Estimates, from a fitted model

# ML-estimated bulk modulus K [GPa]; ML-estimated volume per atom [Å³]
Al0.2Sc0.8HO2 (No. 62), 120 9.6
CeBi5Pt3, 90 25
P3Te4, 23 28
Ca2Cd7Sn2, 47 25
Ga2O7SrYb2, 140 12.4
LaSb12Si4, 52 27
Ce0.85La0.15Ga2, 72 23
AuO14P5, 27 13.6